compound & space group & system & functional & remark & result \\
\hline
SnC$_2$Sb$_3$ & P3m1, #156 & - & ML-DFT (r2SCAN) & - & resistivity ρ at 300 K 22.4 uOhm cm \\
BaZrO$_3$(110) with a NaCl(100) overlayer & - & - & ML-r2SCAN+rVV10 & this method failed a lab check & work of separation 0.58 J/m² \\
Pd$_8$BiP$_2$ & C2/m, #12 & (100) facet & ML-r2SCAN+rVV10 & - & vacuum work function 4.66 eV \\
Sc$_2$C(0001) on a MgGeO$_3$(11-1) substrate & - & - & ML-r2SCAN+rVV10 with HSE06 band edges & this method failed a lab check & φ$_{Bn}$ 0.31 eV \\
(V,Sr)O$_x$-inserted amorphous SiO$_2$/HfO$_2$ (inserted cations: 75% V, 25% Sr) & - & - & ML-DFT (r2SCAN) & a learned potential made the glass; this method failed a lab check; the HfO2 is largely crystalline & V$_{th}$ shift -0.470 V \\
GeSe monolayer on a Re(0001) electrode & - & - & ML-r2SCAN+rVV10 & - & unrelaxed W$_{sep}$ 2.69 J/m² \\
BaTe & Fm-3m, #225 & (211) facet, from the bulk band edges & ML-hybrid DFT (HSE06) & - & E$_{vac}$ − E$_{VBM}$ 4.74 eV \\
monolayer HfSe2 on TaS2 & - & - & ML-r2SCAN+rVV10 with HSE06 band edges & this method failed a lab check & φ$_{Bn}$ 1.14 eV \\
TmTl(110) on a Sr$_2$PdO$_3$(001) substrate & - & - & ML-r2SCAN+rVV10 with HSE06 band edges & this method failed a lab check; 4f levels left out & φ$_{Bn}$ 0.41 eV \\
MgBe$_4$Se$_2$S$_3$ & P3m1, #156 & - & ML-DFT (r2SCAN) & - & optical dielectric constant calculated with r2SCAN 5.01 \\
InGaAs$_2$(110)/ZrPd$_3$ interface & - & - & ML-DFT (r2SCAN) & - & interfacial energy γ 0.92 J/m² \\
Ca$_3$LaHfTaO$_9$ & P2$_1$/c, #14 & (011) facet & ML-DFT (r2SCAN) & - & γ$_{surf}$ 1.25 J/m² \\
monolayer GeS on ZrSiTe & - & - & ML-r2SCAN+rVV10 with HSE06 band edges & this method failed a lab check & φ$_{Bn}$ 1.72 eV \\
amorphous SiO2/HfO2 with an oxide layer of 75% B and 25% Mo & - & - & ML-DFT (r2SCAN) & a learned potential made the glass; this method failed a lab check; the HfO2 is largely crystalline & V$_{th}$ shift -0.197 V \\
SnS$_2$ monolayer on a Ru(0001) electrode & - & - & ML-r2SCAN+rVV10 & - & unrelaxed W$_{sep}$ 6.29 J/m² \\
Cd$_2$ZnGaSi$_2$Sb$_5$S & P1, #1 & (1-20) facet & ML-DFT (r2SCAN) & - & γ$_{surf}$ 0.50 J/m² \\